Within ML-r²SCAN+rVV10, monolayer phosphorene in contact with TaS2 is found to have an unrelaxed work of separation W_sep of 0.3 J/m^2.

Within ML-DFT-r2SCAN, a VIr3/Si(111) Schottky junction, with As segregated at the interface is found to have a specific interfacial energy of -0.1 J/m^2.

Interstitial Na in Na4OI2 (space group I4/mmm) (in the growth that favours it most) was studied in ML-r²SCAN with HSE06 band edges (remark: further charges may be stable), where its formation energy ΔEf with the Fermi level at the center of the bandgap equals -0.2 eV.

AcBeGeH (space group P3m1) was studied in ML-DFT-HSE06, where its estimated band gap equals 0.9 eV.

Within ML-DFT-r2SCAN, CuMnSiO4 (space group F222) is found to have a me* of 5 m₀.

Within ML-DFT-r2SCAN, a neutral Na vacancy in SrNa2F8 (space group I422) (Na-rich) is found to have a defect formation energy of 7.1 eV.

Within ML-r²SCAN with HSE06 band edges, cerium on the lutetium site in Lu2O3 (lutetium oxide) (space group Ia-3) (remark: further charges may be stable) is found to have a trap level Et − Ev (+1/0) of 3.3 eV.

Within ML-HSE06 on a learned potential's paths, phosphorus diffusing interstitially in P2TeSe2 (space group C2/m) (ion charge: 2, path: the easiest) is found to have an activation energy for migration of 0.5 eV.

RaPdSi (space group P213) was studied in ML-DFT-PBEsol, where its formation energy per atom equals -0.7 eV/atom.

Within ML-DFT-r2SCAN, a neutral Zr vacancy in LaZr2VO8 (space group I-42m) (Zr-rich) is found to have a defect formation energy of 15.5 eV.

Within ML-DFT-r2SCAN, ordered Mg0.125Zn1.875SiO4 (space group C2) is found to have a bulk modulus of 132 GPa.

Within ML-r²SCAN+rVV10, monolayer MoSSe (Se side down) on Pb(100) is found to have an unrelaxed work of separation W_sep of 0.4 J/m^2.

A hydrogen vacancy defect in H18C19S5N6 (space group P21/c) (Δμ at the growth limit of lowest defect ΔHf) was studied in ML-r²SCAN with HSE06 band edges (remark: further charges may be stable), where its formation energy ΔEf with the Fermi level at the center of the bandgap equals 1.3 eV.

Within ML-r²SCAN with HSE06 band edges, a Ni4B3/AlGaN2(0001) Schottky junction (remark: this method failed a lab check) is found to have an Ec − EF at the interface of 2.2 eV.

Within ML-r²SCAN+rVV10, SbSe3 (2L) (remark: this method failed a lab check) is found to have a separation work of 0.32 J/m^2.

Within ML-DFT-r2SCAN, an isolated Ir solute atom in body-centered cubic ruthenium is found to have an enthalpy of dissolution of the solute from its elemental form of 0.0 eV.